These calculated values have been blurred a little, so none is exact.

System: S in place of As at the interface of In0.5Al0.5As on In0.5Ga0.5As(001) (1.44×10¹⁴ per cm²); functional: approximate DFT (r2SCAN); segregation energy (from the interior of In0.5Al0.5As): 0.0 eV.
The predicted top of the highest hop in which the guest moves for arsenic-vacancy-assisted migration of arsenic-site phosphorus in zinc-blende gallium monoarsenide (q = -1), using approximate hybrid DFT (HSE06), is about 2.31 eV.
In approximate hybrid DFT (HSE06), the metastable transition level below conduction band (+1/0) associated with H_i–P_Si in zircon (ZrSiO4) is about 3.34 eV.
Using approximate hybrid DFT (HSE06), we find that the binding energy (positive if they attract) (between neutral defects) for C_O–C_O in beta-gallium sesquioxide is 2.12 eV.
Checked the approximate DFT (r2SCAN) transition level above valence band (+1/0) for K_i–Ga_Si in α-quartz silicon(IV) oxide (P3221, #154) and got 0.56 eV.
As for O_i–H_i in corundum (aluminum(III) oxide), the binding energy (positive if they attract) (between neutral defects) with approximate hybrid DFT (HSE06) comes out at about 2.9 eV.
Within approximate DFT (r2SCAN), the segregation energy (from the interior of Si0.75Ge0.25) for As_Ge or As_Si at the interface between Si and the Si0.75Ge0.25(001) substrate (0.83×10¹⁴ cm⁻²) (remark: the alloy is an ordered stand-in) comes to about 0.0 eV.
